ML estimates for known or invented materials (not calculations).

## orthorhombic MgF$_{4}$ (space group Pnma)
ML-r2SCAN+rVV10, quasi-harmonic to first order results
mean linear thermal expansion coefficient at 300 K from r2SCAN: 24 10⁻⁶/K

## tetragonal CaCuZnGe$_{2}$ (space group I$\bar{4}$m2), (103) facet
ML-r2SCAN results
E$_{ads}$ of NH$_{3}$ (r2SCAN): -0.9 eV

## monolayer MoS2 on NiSi2(111)
ML-r2SCAN+rVV10 results
W$_{ad}$ (unrelaxed): 0.4 J m⁻²

## tetragonal Hf$_{2}$ThN$_{2}$ (space group P4/nmm), (001) facet
ML-r2SCAN results
work function φ: 2.3 eV

## Zn2AlSiPSe4 (space group C222), Al vacancy
ML-r2SCAN with HSE06 band edges results
remark: further charges may be stable
acceptor ionization energy (0/-): 0.9 eV

## cubic ZnS(110)/monoclinic InTaO$_{4}$(110) stack
ML-r2SCAN+rVV10 with HSE06 band edges results
ΔE$_{v}$ (ZnS relative to InTaO$_{4}$): 2.0 eV

## zinc-blende Si$_{0.5}$Sn$_{0.5}$
ML-r2SCAN, quasi-harmonic to first order results
mean linear thermal expansion coefficient at 300 K from r2SCAN: 5 10⁻⁶/K

## a-Ge$_{0.08}$Sb$_{0.21}$Te$_{0.71}$
ML-r2SCAN+D3 results
remark: a learned potential made the glass
formation energy: 0.0 eV per atom

## tetragonal Ca$_{2}$GeSb$_{4}$S$_{10}$ (space group P4$_{2}$/mbc), germanium-on-antimony antisite
ML-r2SCAN+rVV10 with HSE06 band edges results
remark: further charges may be stable
(+/0) charge transition level above the VBM: 0.5 eV

## tetragonal Sc$_{3}$HfZn$_{4}$ (space group P4/mmm)
ML-r2SCAN results
estimated band gap: 0.0 eV

## amorphous As25Ga16Te50Se9
ML-r2SCAN+rVV10 results
remark: a learned potential made the glass
mass density (ρ): 5.2 g cm⁻³

## orthorhombic Cr$_{5}$Ir$_{6}$Ga (space group Immm)
ML-r2SCAN results
compression modulus: 238 GPa

## P63/mmc AuSn(10-10) on Pm-3n V3Sb(110), fit 2
ML-r2SCAN+rVV10 results
remark: this method failed a lab check
W$_{sep}$: 3.7 J m⁻²

## tetragonal KSr$_{2}$Ta$_{3}$O$_{10}$ (space group P4/mmm), at 300 K
ML-r2SCAN results
isotopically pure lattice thermal conductivity: 4 W m⁻¹ K⁻¹

## triclinic Nd$_{3}$AuO$_{6}$ (space group P$\bar{1}$)
ML-r2SCAN and HSE06 results
high-frequency dielectric constant: 4.4

## trigonal Te(10$\bar{1}$0) on top of monoclinic SnNb$_{2}$O$_{6}$(100)
ML-r2SCAN+rVV10 results
remark: this method failed a lab check
W$_{sep}$: 0.3 J m⁻²

## orthorhombic Nb$_{3}$V$_{2}$Fe$_{3}$Co$_{4}$B$_{2}$ (space group Cmmm)
ML-r2SCAN, quasi-harmonic to first order results
mean linear thermal expansion coefficient at 300 K from r2SCAN: 7 10⁻⁶/K

## a-Ge$_{0.22}$Sb$_{0.44}$Te$_{0.04}$S$_{0.3}$
ML-r2SCAN+rVV10 results
remark: a learned potential made the glass
mass density (ρ): 4.9 g cm⁻³

## hexagonal Ti$_{6}$GeON (space group P6$_{3}$mc)
ML-r2SCAN results
estimated band gap: 0.0 eV

## 1L MoS$_{2}$–amorphous Zr$_{0.7}$Al$_{0.3}$O$_{1.35}$N$_{0.34}$ interface
ML-r2SCAN with hybrid band edges results
remark: a learned potential made the glass; this method failed a lab check
CBO (Zr$_{0.7}$Al$_{0.3}$O$_{1.35}$N$_{0.34}$ relative to MoS$_{2}$): 1.7 eV

## monoclinic RhSnSbO$_{6}$ (space group Pc)
ML-r2SCAN+rVV10 results
estimated band gap: 1.0 eV

## orthorhombic Nb$_{7}$P$_{4}$C$_{4}$ (space group Immm), (101) facet
ML-r2SCAN results
r2SCAN-calculated hydrogen adsorption energy ΔE_H: -0.4 eV

## TlIn2Br2Cl (space group Pmmn)
ML-r2SCAN+rVV10 results
valence-band hole effective mass: 0.4 m₀

## orthorhombic TlAlO$_{2}$ (space group Ima2)
ML-r2SCAN and r2SCAN+rVV10 results
static dielectric constant κ: 21

## CdS0.625Se0.375/CdS0.625Te0.375 on InP(001)
ML-HSE06 + spin-orbit coupling results
remark: this method failed a lab check
ΔE$_{c}$ (CdS$_{0.625}$Te$_{0.375}$ relative to CdS$_{0.625}$Se$_{0.375}$): 0.2 eV

## a-Ti$_{0.19}$Si$_{0.81}$ (mass density 2.800 g cm⁻³)
ML-r2SCAN results
remark: a learned potential made the glass
static k value: 21

## 1L SnS$_{2}$ contacted by Al(110)
ML-r2SCAN+rVV10 results
W$_{ad}$ (unrelaxed): 7.6 J m⁻²

## La14ZrSc3S6 (space group P-62m)
ML-r2SCAN results
plasma frequency: 1.6 eV

## Ba15In4Pd6W2O39 (space group Cm), N on O's site
ML-r2SCAN with HSE06 band edges results
remark: further charges may be stable
(+/0) charge transition level above the VBM: 0.7 eV

## Pd5InSe (space group P4/mmm), Se migration by the vacancy mechanism, path: the easiest
ML-r2SCAN on a learned potential's paths results
E$_{m}$: 2.3 eV

## ZnSe/In$_{0.5625}$Al$_{0.4375}$As on a (001) ZnS$_{0.5}$Se$_{0.5}$ substrate
ML-HSE06 + spin-orbit coupling results
remark: this method failed a lab check
ΔE$_{v}$ (ZnSe relative to In$_{0.5625}$Al$_{0.4375}$As): -0.9 eV

## ScNi$_{2}$/InAs(001) interface
ML-r2SCAN with HSE06 band edges results
remark: this method failed a lab check
n-type barrier height: -0.5 eV